Task: estimate the ML-r²SCAN result for Ag<sub>3</sub>Sn/amorphous HfO<sub>2</sub> (remark: a learned potential made the glass; this method failed a lab check).
Answer: Φ<sub>m</sub>,eff 4.17 eV

Q: What does ML-r²SCAN give for SbTl/amorphous Al<sub>2</sub>O<sub>3</sub>, interfacial oxygen 7 nm⁻² (remark: a learned potential made the glass; this method failed a lab check)?
A: The Φ<sub>m</sub>,eff is 5.11 eV.

Q: What does ML-r²SCAN give for Re3Mo on amorphous ZrO2 (remark: a learned potential made the glass; this method failed a lab check)?
A: The Φ<sub>m</sub>,eff is 4.16 eV.

Task: estimate the ML-r²SCAN result for LuB on amorphous Al2O3 (remark: a learned potential made the glass; this method failed a lab check).
Answer: Φ<sub>m</sub>,eff 3.40 eV

Q: What does ML-r²SCAN give for LaSc/amorphous ZrO<sub>2</sub> (remark: a learned potential made the glass; this method failed a lab check)?
A: The Φ<sub>m</sub>,eff is 3.59 eV.

Task: estimate the ML-r²SCAN result for HfRu/amorphous Al<sub>2</sub>O<sub>3</sub> (remark: a learned potential made the glass; this method failed a lab check).
Answer: Φ<sub>m</sub>,eff 3.80 eV

Q: What does ML-r²SCAN give for FePd on amorphous ZrO2 with 7 O/nm² between them (remark: a learned potential made the glass; this method failed a lab check)?
A: The Φ<sub>m</sub>,eff is 5.42 eV.

Q: What does ML-r²SCAN give for crystalline AgIr/amorphous ZrO<sub>2</sub> (remark: a learned potential made the glass; this method failed a lab check)?
A: The Φ<sub>m</sub>,eff is 4.53 eV.

Q: What does ML-r²SCAN give for largely disordered Ru<sub>3</sub>Sr/amorphous ZrO<sub>2</sub> (remark: a learned potential made the glass; this method failed a lab check)?
A: The Φ<sub>m</sub>,eff is 3.62 eV.

Task: estimate the ML-r²SCAN result for crystalline Mg<sub>3</sub>Mo/amorphous Al<sub>2</sub>O<sub>3</sub> (remark: a learned potential made the glass; this method failed a lab check).
Answer: Φ<sub>m</sub>,eff 3.45 eV

Q: What does ML-r²SCAN give for crystalline Ni3NbRh4 on amorphous ZrO2 with 2 O/nm² between them (remark: a learned potential made the glass; this method failed a lab check)?
A: The Φ<sub>m</sub>,eff is 4.55 eV.

Q: What does ML-r²SCAN give for crystalline OsTa/amorphous Al<sub>2</sub>O<sub>3</sub>, interfacial oxygen 2 nm⁻² (remark: a learned potential made the glass; this method failed a lab check)?
A: The Φ<sub>m</sub>,eff is 4.45 eV.

Q: What does ML-r²SCAN give for Tl<sub>3</sub>Cr/amorphous ZrO<sub>2</sub> (remark: a learned potential made the glass; this method failed a lab check)?
A: The Φ<sub>m</sub>,eff is 3.90 eV.

Task: estimate the ML-r²SCAN result for Si/amorphous Al<sub>2</sub>O<sub>3</sub> (remark: a learned potential made the glass; this method failed a lab check).
Answer: Φ<sub>m</sub>,eff 3.90 eV

Q: What does ML-r²SCAN give for Hf3Bi on amorphous ZrO2 (remark: a learned potential made the glass; this method failed a lab check)?
A: The Φ<sub>m</sub>,eff is 3.64 eV.

Q: What does ML-r²SCAN give for crystalline TcW/amorphous ZrO<sub>2</sub> (remark: a learned potential made the glass; this method failed a lab check)?
A: The Φ<sub>m</sub>,eff is 4.09 eV.

Q: What does ML-r²SCAN give for crystalline Pd3Os on amorphous HfSiO4 (remark: a learned potential made the glass; this method failed a lab check)?
A: The Φ<sub>m</sub>,eff is 5.15 eV.

Task: estimate the ML-r²SCAN result for BeCd/amorphous HfO<sub>2</sub> (remark: a learned potential made the glass; this method failed a lab check).
Answer: Φ<sub>m</sub>,eff 3.49 eV

Q: What does ML-r²SCAN give for crystalline W<sub>3</sub>Nb/amorphous Al<sub>2</sub>O<sub>3</sub>, interfacial oxygen 7 nm⁻² (remark: a learned potential made the glass; this method failed a lab check)?
A: The Φ<sub>m</sub>,eff is 4.78 eV.

Task: estimate the ML-r²SCAN result for largely disordered Al<sub>3</sub>Ir/amorphous HfO<sub>2</sub>, interfacial oxygen 7 nm⁻² (remark: a learned potential made the glass; this method failed a lab check).
Answer: Φ<sub>m</sub>,eff 3.50 eV

Q: What does ML-r²SCAN give for crystalline AgNi/amorphous Al<sub>2</sub>O<sub>3</sub> (remark: a learned potential made the glass; this method failed a lab check)?
A: The Φ<sub>m</sub>,eff is 4.52 eV.

Task: estimate the ML-r²SCAN result for Cu<sub>3</sub>Ru/amorphous HfSiO<sub>4</sub>, interfacial oxygen 2 nm⁻² (remark: a learned potential made the glass; this method failed a lab check).
Answer: Φ<sub>m</sub>,eff 4.91 eV

Q: What does ML-r²SCAN give for PtSi<sub>3</sub>/amorphous Al<sub>2</sub>O<sub>3</sub> (remark: a learned potential made the glass; this method failed a lab check)?
A: The Φ<sub>m</sub>,eff is 4.11 eV.

Q: What does ML-r²SCAN give for crystalline NbW/amorphous HfSiO<sub>4</sub> (remark: a learned potential made the glass; this method failed a lab check)?
A: The Φ<sub>m</sub>,eff is 4.19 eV.

Q: What does ML-r²SCAN give for GaRu/amorphous ZrO<sub>2</sub>, interfacial oxygen 2 nm⁻² (remark: a learned potential made the glass; this method failed a lab check)?
A: The Φ<sub>m</sub>,eff is 4.41 eV.

Q: What does ML-r²SCAN give for crystalline Y/amorphous ZrO<sub>2</sub> (remark: a learned potential made the glass; this method failed a lab check)?
A: The Φ<sub>m</sub>,eff is 3.51 eV.

Task: estimate the ML-r²SCAN result for Mg<sub>3</sub>Mo/amorphous ZrO<sub>2</sub> (remark: a learned potential made the glass; this method failed a lab check).
Answer: Φ<sub>m</sub>,eff 3.55 eV

Q: What does ML-r²SCAN give for crystalline MoVN2 on amorphous HfO2 (remark: a learned potential made the glass; this method failed a lab check)?
A: The Φ<sub>m</sub>,eff is 3.99 eV.

Task: estimate the ML-r²SCAN result for Cd<sub>3</sub>Cr/amorphous SiO<sub>2</sub> (remark: a learned potential made the glass; this method failed a lab check).
Answer: Φ<sub>m</sub>,eff 3.84 eV

Q: What does ML-r²SCAN give for Co<sub>3</sub>W/amorphous SiO<sub>2</sub> (remark: a learned potential made the glass; this method failed a lab check)?
A: The Φ<sub>m</sub>,eff is 4.26 eV.

Task: estimate the ML-r²SCAN result for crystalline TiN/amorphous HfO<sub>2</sub> (remark: a learned potential made the glass; this method failed a lab check).
Answer: Φ<sub>m</sub>,eff 3.67 eV

Task: estimate the ML-r²SCAN result for largely disordered ScTc on amorphous ZrO2 (remark: a learned potential made the glass; this method failed a lab check).
Answer: Φ<sub>m</sub>,eff 3.53 eV